| compound | space group | case | theory | formation enthalpy [eV] |
|---|---|---|---|---|
| MnCa₆O₈ | Fm-3m, #225 | neutral O vacancy defect (v_{O}), at the O-rich extreme | ML-r²SCAN | 4.7 |